Estimates for ideal, clean interfaces

formula  functional  remark  result
L12 ThRh₃ (100) grown on fcc Ag (110)  estimated r²SCAN+rVV10  -  ideal work of separation (W_sep) 2.52 J/m^2
orthorhombic RuB₂ (110) grown on cubic Co₂MnSi (110)  estimated r²SCAN+rVV10  -  ideal work of separation (W_sep) 4.22 J/m^2
Sb (0001) on a LaOCl (001) substrate  estimated r²SCAN+rVV10  this method failed a lab check: a work of adhesion's change between two substrates  separation work 0.28 J/m^2
rhombohedral NiCl₂ (0001) grown on zircon-type ZrSiO₄ (100)  estimated r²SCAN+rVV10  -  ideal work of separation (W_sep) 0.29 J/m^2
tetragonal SrGa₄ (101) grown on orthorhombic Ca₂Ge (100)  estimated r²SCAN+rVV10  this method failed a lab check: work of separation  ideal work of separation (W_sep) 1.73 J/m^2
Ta (110) on a Ta₂B (101) substrate  estimated r²SCAN+rVV10  this method has passed no lab check, and failed one on pairs that react  separation work 4.79 J/m^2
tetragonal MoO₂ (001) grown on tetragonal MnGa (001)  estimated r²SCAN+rVV10  -  ideal work of separation (W_sep) 2.7 J/m^2
I4/mmm VNi3(001) on Pm-3m SmRh(100)  estimated r²SCAN+rVV10  -  ideal work of separation (W_sep) 4.79 J/m^2